Mg7GeSb14Pb6O50 [P-1] by ML-HSE06, on the structure from r2SCAN+U, of the electrons alone, at long wavelengths → birefringence 0.029
MoTl2LiF6 [Fm-3m] by ML-r2SCAN+U and HSE06 → birefringence 0.005
Ba2LaC2O6F3 [Pbcn] by ML-r2SCAN and HSE06 → birefringence 0.060
Mn2SiO4 [Pnma] by ML-HSE06 → birefringence 0.029